Learned estimates of DFT results for possibly hypothetical materials:

When C₁₈H₁₂InN₆S₄ in P1̄ is calculated with ML-r2SCAN+rVV10, the minimum lattice thermal conductivity is 0.71 W m⁻¹ K⁻¹.
When KCdTb₃O₆ in C2/c is calculated with ML-r2SCAN, the minimum lattice thermal conductivity is 0.9 W m⁻¹ K⁻¹.